{"formula": "(111̄) Zn₃Sn₂Te₅ surface", "sg": "Cm", "xc": "ML-r2SCAN+rVV10", "surface formation energy [J/m2]": 0.36}
{"formula": "melt-quenched amorphous silicon magnesium oxynitride (Si₀.₈₈Mg₀.₁₂O₁.₅₁₁N₀.₂₄₆)", "xc": "an ML model of a learned potential", "ρ_mass [g/cm^3]": 2.42}
{"formula": "Hf₀.₉Si₀.₁O₁.₄₅P₀.₃₆ on a Si substrate", "xc": "ML-r2SCAN with hybrid band edges", "remark": "a learned potential made the glass; this method failed a lab check", "electron injection barrier [eV]": 1.24}
{"formula": "GdSc₅O₉", "sg": "C2/c", "xc": "ML-r2SCAN", "mean linear CTE at room temperature [×10⁻⁶ K⁻¹]": 7.2}